# Predictions of a model fitted to DFT for materials that may not exist

Calculations on amorphous Ge49As21Te30 with ML-r2SCAN+rVV10 (remark: a learned potential made the glass) yield a modulus of elasticity in tension of 38 GPa. Calculations on Sr4Ca8Ge3Rh3 [No. 15] with ML-DFT-r2SCAN yield a bulk modulus K of 33 GPa. With ML-HSE06+SOC, we obtain for the junction between Si0.90625Ge0.09375 and Si0.28125Ge0.71875 grown on Si(001) (remark: this method failed a lab check) a CBM of the second layer relative to the first layer of 0.2 eV. Calculations on ScSnS [No. 63] with ML-DFT-r2SCAN yield a room-temperature resistivity of 26 μΩ-cm. Calculations on Gd2Rh2Pb [No. 65] with ML-r2SCAN+rVV10 yield a ΔEf of -0.8 eV/atom. Calculations on zircon-type dysprosium vanadate with ML-r2SCAN+rVV10 yield an elastic shear modulus of 54 GPa. Calculations on Hg0.3125Cd0.6875Te/CdS0.125Se0.125Te0.75 on CdTe(110) with ML-HSE06+SOC (remark: this method failed a lab check) yield a VBM of the first layer relative to the second layer of 0.2 eV. With ML-r2SCAN with hybrid band edges, we obtain for amorphous Al0.9Ta0.1O1.16N0.29 on a GaN substrate (remark: a learned potential made the glass; this method failed a lab check) a CBM of the insulator relative to the semiconductor of 2.1 eV. With ML-DFT-r2SCAN, we obtain for SrAlO2I [No. 63] (remark: without LO-TO splitting) a highest Γ-point phonon frequency of 847 cm-1. Calculations on KSrIr3Si3 [R-3] with ML-r2SCAN+rVV10 yield a ΔEf of -0.7 eV/atom. With ML-r2SCAN+rVV10, we obtain for SrO(110) with a CuZn(110) overlayer (remark: this method failed a lab check) an ideal work of separation of 1.4 J m-2. With ML-r2SCAN+rVV10, we obtain for a cubic CoSi(110)/rhombohedral Bi2Te2Se(0001) junction (remark: this method failed a lab check) an ideal work of separation of 0.6 J m-2. With ML-DFT-r2SCAN, we obtain for TiMo5 [No. 65] an estimated band gap of 0.0 eV. With ML-DFT-r2SCAN, we obtain for amorphous SiO2/HfO2 with an oxide layer of 75% Ta and 25% Tl (remark: a learned potential made the glass; this method failed a lab check; the HfO2 is largely crystalline) a ΔVth of -0.45 V. Calculations on K12PaO7 [No. 148] with ML-r2SCAN+rVV10 yield an estimated band gap of 0.0 eV. Calculations on LaGa0.5Sc0.5O3/Sr0.5Pb0.5ZrO3 on SrTiO3(001) with an ML model of a dielectric-dependent hybrid+SOC (remark: this method failed a lab check) yield a CBM of the second layer relative to the first layer of -1.7 eV.